Surrogate-model predictions for possibly hypothetical materials (not first-principles results).

Crystal & Symmetry & Functional & Result \\
\hline
rhombohedral MgAl$_{2}$S$_{4}$ & R-3m & ML-r2SCAN+rVV10 & maximum phonon frequency 607 cm-1 \\
tetragonal La$_{20}$InSn$_{3}$Ir$_{6}$ & I4/mcm & ML-r²SCAN & Curie-Weiss temperature θ$_{CW}$ 11 K \\